Surrogate-model predictions

film of Nb3Al2C(100) on LaTe(100) | ML-predicted r²SCAN+rVV10 | work of separation: 1.7 J/m2
film of ZnIn2Se4(001) on NaCl(110) | ML-predicted r²SCAN+rVV10 | work of separation: 0.54 J/m2
Pm-3m TaIr3(111) on Pm-3m PaIr3(100) | ML-predicted r²SCAN+rVV10 | work of separation: 5.06 J/m2
P42/mnm RuO2(100) on P4/mbm V3B2(100) | ML-predicted r²SCAN+rVV10 | work of separation: 5.69 J/m2